Surrogate-model predictions

- Fd-3m LiGa(100) on R-3m MoB2(10-14): surrogate r2SCAN+rVV10 work of separation 2.24 J/m²
- orthorhombic Na2PtO2 (010) covered by B1 MgO (100): surrogate r2SCAN+rVV10 work of separation 0.65 J/m²
- face-centered cubic Pd (111) covered by hexagonal NdGa2 (10-11): surrogate r2SCAN+rVV10 work of separation 3.71 J/m²
- trigonal BaMg2As2 (10-11) covered by tetragonal Ta3B2 (100): surrogate r2SCAN+rVV10 (remark: this method failed a lab check: work of separation) work of separation 1.51 J/m²